Values estimated by a neural network

With ML-r2SCAN+U and HSE06, we obtain for PbFeF$_6$ in R$\bar{3}$ a static dielectric constant of 10.
Calculations on Mg2ZnWN4 in Pmn21 with ML-r²SCAN yield a static dielectric constant of 10.
Calculations on BiSb$_3$Se$_6$ in Cc with ML-r2SCAN and r2SCAN+rVV10 yield a static dielectric constant of 79.
With ML-r²SCAN, we obtain for PrLu$_2$O$_4$Cl in P4/mmm a static dielectric constant of 16.
With ML-r²SCAN, we obtain for Ho$_3$CuSnO$_7$ in P6$_3$ a static dielectric constant of 16.
With ML-r2SCAN and r2SCAN+rVV10, we obtain for Mg$_2$ZnSe$_6$ in P2$_1$/c a static dielectric constant of 12.
Calculations on AlSi$_3$Bi$_2$O$_9$ in P$\bar{1}$ with ML-r²SCAN yield a static dielectric constant of 11.
With ML-r2SCAN and r2SCAN+rVV10, we obtain for ZnCd$_5$HgTe$_6$O in Cmcm a static dielectric constant of 14.
Calculations on LuSc$_3$O$_6$ in R$\bar{3}$ with ML-r²SCAN yield a static dielectric constant of 15.
Calculations on La$_2$ZnPb$_2$O$_8$ in P$\bar{4}$m2 with ML-r²SCAN yield a static dielectric constant of 19.
Calculations on Y$_4$Se$_5$S in C2/m with ML-r2SCAN and r2SCAN+rVV10 yield a static dielectric constant of 17.
With ML-r2SCAN+U+rVV10, we obtain for BaNb$_2$VSbO$_9$ in P$\bar{1}$ a static dielectric constant of 21.